ML-r²SCAN+rVV10 predicts that amorphous Al91P9 oxide (remark: a learned potential made the glass) has a per-atom formation energy of -3.14 eV atom⁻¹. ML-r²SCAN+rVV10 gives amorphous Ta62Ga27Nb11 oxide (remark: a learned potential made the glass) a per-atom formation energy of -2.78 eV atom⁻¹. ML-r²SCAN+rVV10 predicts that amorphous Si0.8Mg0.2O1.221N0.386 (remark: a learned potential made the glass) has a per-atom formation energy of -2.45 eV atom⁻¹. ML-r²SCAN+rVV10 predicts that amorphous Hf69Si20Ni11 oxide (remark: a learned potential made the glass) has a per-atom formation energy of -3.42 eV atom⁻¹.